ML estimates

We ran ML-r2SCAN+rVV10 with HSE06 band edges on Li on Mg's site in Mg3Te2Se (Cc) (remark: further charges may be stable) and found that its (+/0) charge transition level above the VBM is 0.4 eV.

When interstitial Cu in NaMgVO4 (Pnma) is calculated with ML-r2SCAN with HSE06 band edges (remark: further charges may be stable), the (+/0) charge transition level above the VBM is 3.8 eV.

When a F_{O} center in LaZnAsO (P4/nmm) is calculated with ML-r2SCAN with HSE06 band edges (remark: further charges may be stable), the (+/0) charge transition level above the VBM is 1.3 eV.

We ran ML-DD-RSH-CAM on a N_{S} center in C7H7N5S (C2/c) (remark: further charges may be stable) and found that its (+/0) charge transition level above the VBM is 0.8 eV.

We ran ML-HSE06 on a H_{i} center in NdYTi3V3O18 (P-1) (remark: further charges may be stable; 4f levels left out) and found that its (+/0) charge transition level above the VBM is 1.8 eV.

We ran ML-DD-RSH-CAM on Mg on Lu's site in GaLuP2 (P-4m2) (remark: further charges may be stable) and found that its (+/0) charge transition level above the VBM is 0.2 eV.

When a Zr_{La} center in KLaS2 (R-3m) is calculated with ML-HSE06 (remark: further charges may be stable), the (+/0) charge transition level above the VBM is 2.8 eV.

When a V_{Se} center in HfSe2 (Fd-3m) is calculated with ML-r2SCAN with HSE06 band edges (remark: further charges may be stable), the (+/0) charge transition level above the VBM is 0.9 eV.

When an Al_{Si} center in ZnSiAsP (Cc) is calculated with ML-r2SCAN with HSE06 band edges (remark: further charges may be stable), the (+/0) charge transition level above the VBM is 0.0 eV.

When a Br_{Se} center in PtSnSe (Pca21) is calculated with ML-HSE06 (remark: further charges may be stable), the (+/0) charge transition level above the VBM is 0.6 eV.

When F on Te's site in Mg4Zn4TeS7 (F-43m) is calculated with ML-HSE06 (remark: further charges may be stable), the (+/0) charge transition level above the VBM is 2.5 eV.

When an Al_{Mg} center in MgTe (P63/mmc) is calculated with ML-HSE06 (remark: further charges may be stable), the (+/0) charge transition level above the VBM is 1.4 eV.

When a Se_{Mg} center in Mg4Zn3Si2Se11 (Pmn21) is calculated with ML-HSE06 (remark: further charges may be stable), the (+/0) charge transition level above the VBM is 0.6 eV.

We ran ML-r2SCAN with HSE06 band edges on a Mg_{Tb} center in TbSF (P4/nmm) (remark: further charges may be stable; 4f levels left out) and found that its (+/0) charge transition level above the VBM is 0.2 eV.

We ran ML-HSE06 on interstitial O in Ca2AlNbO6 (Fm-3m) (remark: further charges may be stable) and found that its (+/0) charge transition level above the VBM is 0.8 eV.

We ran ML-HSE06 on an In_{As} center in InAs (P63mc) (remark: further charges may be stable) and found that its (+/0) charge transition level above the VBM is 0.3 eV.

When a Br_{O} center in δ-SrSiO3 is calculated with ML-r2SCAN with HSE06 band edges (remark: further charges may be stable), the (+/0) charge transition level above the VBM is 4.7 eV.

We ran ML-r2SCAN+rVV10 with HSE06 band edges on an As_{Se} center in Ba3P2Se8 (P21/c) (remark: further charges may be stable) and found that its (+/0) charge transition level above the VBM is 0.6 eV.

When Hf on Sb's site in Mg3Sb2 (P-3m1) is calculated with ML-r2SCAN+rVV10 with HSE06 band edges (remark: further charges may be stable), the (+/0) charge transition level above the VBM is 0.3 eV.

We ran ML-DD-RSH-CAM on Au on Pr's site in Pr2Ag2O2TeSe (P4mm) (remark: further charges may be stable; 4f levels left out) and found that its (+/0) charge transition level above the VBM is 0.0 eV.

When a Zr_{Sb} center in Ca2AuSb (Fm-3m) is calculated with ML-r2SCAN+rVV10 with HSE06 band edges (remark: further charges may be stable), the (+/0) charge transition level above the VBM is 0.0 eV.

We ran ML-HSE06 on a S_{O} center in CuPdO2 (R-3m) (remark: further charges may be stable) and found that its (+/0) charge transition level above the VBM is 0.2 eV.

We ran ML-HSE06 on a Gd_{Zn} center in Zn2FePN4 (I-4) (remark: further charges may be stable; 4f levels left out) and found that its (+/0) charge transition level above the VBM is 2.6 eV.

We ran ML-HSE06 on Br on Te's site in InSiTe3 (P-31m) (remark: further charges may be stable) and found that its (+/0) charge transition level above the VBM is 1.0 eV.

When a Pt_{Ti} center in Al2TiO5 (Cmcm) is calculated with ML-r2SCAN with HSE06 band edges (remark: further charges may be stable), the (+/0) charge transition level above the VBM is 1.4 eV.

When a Co_{O} center in ScTaO4 (I41md) is calculated with ML-HSE06 (remark: further charges may be stable), the (+/0) charge transition level above the VBM is 3.3 eV.

We ran ML-r2SCAN+rVV10 with HSE06 band edges on a Se_{i} center in CdMn3Se4 (P-4m2) (remark: further charges may be stable) and found that its (+/0) charge transition level above the VBM is 0.4 eV.

We ran ML-HSE06 on a Zr_{Y} center in KBaYSi2O7 (P21/c) (remark: further charges may be stable) and found that its (+/0) charge transition level above the VBM is 5.7 eV.

We ran ML-r2SCAN with HSE06 band edges on a V_{Rh} center in Rb3Rh2H9 (P63/mmc) (remark: further charges may be stable) and found that its (+/0) charge transition level above the VBM is 1.9 eV.

When a V_{O} center in LiMg2AlO4 (Pmc21) is calculated with ML-HSE06 (remark: further charges may be stable), the (+/0) charge transition level above the VBM is 3.6 eV.

When a Sr_{i} center in SrMg2Bi2 (P-3m1) is calculated with ML-HSE06 (remark: further charges may be stable), the (+/0) charge transition level above the VBM is 1.2 eV.